According to an ML model of a dielectric-dependent hybrid + spin-orbit coupling, the PbTiO<sub>3</sub>/KTa<sub>x</sub>Nb<sub>1−x</sub>O<sub>3</sub> (x = 0.75) heterojunction, strained to LSAT (001) (remark: this method failed a lab check) has a VBO (PbTiO<sub>3</sub> relative to KTa<sub>0.75</sub>Nb<sub>0.25</sub>O<sub>3</sub>) of 1.42 eV.